Estimates, from a fitted model

ML-estimated band gap [electron volts]
Sr0.03Ca0.97Mn2As2 is 1.1
SrAg2GeO4 (I-42m) is 2.1
NaAl0.25Ga0.75Si3S8 is 3.7
Sn0.7Ge0.3S2 (P-3m1, No. 164) is 2.4
AuH0.2F2.8 is 2.3
KLu7Te11 is 1.1
Li14Sb2N6O3 is 3.2
Ce2CuSe2O2 is 1.4